Approximate values from a learned model for materials that may not exist (not first-principles results):

Calculations on TiV7O12 (space group P1, no. 1) with ML-r²SCAN+U and HSE06 yield an optical dielectric constant of 9. With ML-DFT-r2SCAN, we obtain for Er4As2O (space group I4/mmm, no. 139) a ΔHf of -1.8 eV atom⁻¹. With ML-r²SCAN+D3, we obtain for La–As–Te–Se glass (5 at.% La, 21 at.% As, 25 at.% Te and 49 at.% Se) (remark: a learned potential made the glass) an E_form of -0.1 eV atom⁻¹. Calculations on the (001) surface of Na10Ag3Zn4GaAl2Ca10 (space group C2) with ML-DFT-r2SCAN yield a specific surface energy of 0.4 J/m². With ML-DFT-r2SCAN, we obtain for the (31-2) facet of PuHf2N4 (space group C2/m, no. 12) an ionization energy of 3.9 eV. Calculations on PbSnTe (space group P-4m2, no. 115) with ML-DFT-r2SCAN yield a ΔHf of -0.2 eV atom⁻¹. With ML-DFT-r2SCAN, we obtain for La2Cu6PdPt (space group Fm-3m, no. 225) a shear modulus of elasticity of 32 GPa. Calculations on an InAs/Al0.125Ga0.875As0.4375Sb0.5625 heterostructure, strained to Zn0.625Cd0.375Se (001) with ML-HSE06 + spin-orbit coupling (remark: this method failed a lab check) yield a CBO (Al0.125Ga0.875As0.4375Sb0.5625 relative to InAs) of 0.9 eV.